Machine-learning estimates, not calculations

Q: What does estimated r2SCAN+rVV10 give for SrMg(111)/Nb<sub>5</sub>Ge<sub>3</sub>(101)?
A: The separation work is 2.3 J/m².

Q: What does estimated r2SCAN+rVV10 give for P42/mnm CoGa3(001) on Pnnm In4Se3(010) (remark: this method failed a lab check: work of separation)?
A: The separation work is 1 J/m².